Estimated by a model fitted to DFT

{"compound": "θ-alumina", "space_group": "#12", "system": "Sn(i) migration, q = +2", "method": "ML-r2SCAN", "migration barrier [eV]": 1.23}
{"compound": "HfO2", "space_group": "P21/c", "system": "I migration by the vacancy mechanism, monoclinic, on O's site, paired with a vacancy of O, charge +3", "method": "ML-estimated HSE06", "migration barrier [eV]": 2.73}
{"compound": "zinc blende silicon carbide", "system": "aluminum–tin complex (Al(Si)–Sn(Si))", "method": "ML-predicted HSE06", "Eb (energy cost of separating the pair) for Al(Si)^{×} + Sn(Si)^{×} -> (Al(Si)-Sn(Si))^{×} [eV]": 0}
{"compound": "α-quartz silica", "space_group": "#154", "system": "aluminum–cadmium complex (Al(Si)–Cd(Si))", "method": "ML-predicted HSE06", "remark": "shallow levels aren't counted", "(0/-) acceptor level above the valence band [eV]": 1.71}
{"compound": "m-zirconia", "system": "calcium–copper complex (Ca(Zr)–Cu(i))", "method": "estimated HSE06", "Eb (energy cost of separating the pair) for neutral defects [eV]": 5.79}
{"compound": "β-gallium oxide", "space_group": "#12", "system": "magnesium–niobium complex (Mg(Ga)–Nb(Ga))", "method": "ML-HSE06", "Eb (energy cost of separating the pair) for Fermi level at the host's own trapped hole's level [eV]": 0.31}
{"compound": "aluminum nitride", "system": "lithium–molybdenum complex (Li(Al)–Mo(Al))", "method": "surrogate HSE06", "Eb (energy cost of separating the pair) for Li(Al)′ + Mo(Al)^{••} -> (Li(Al)-Mo(Al))^{•} [eV]": 2.35}
{"compound": "gallium nitride", "system": "lithium–nickel complex (Li(Ga)–Ni(i))", "method": "surrogate HSE06", "Eb (energy cost of separating the pair) for Li(Ga)′′ + Ni(i)^{×} -> (Li(Ga)-Ni(i))′′ [eV]": 0.99}
{"compound": "IGZO", "space_group": "#10", "system": "hafnium–zinc complex (Hf(Ga)–Zn(Ga)), an ordered alloy", "method": "ML-HSE06", "Eb (energy cost of separating the pair) for Hf(Ga)^{•} + Zn(Ga)^{×} -> (Hf(Ga)-Zn(Ga))^{•} [eV]": 0.16}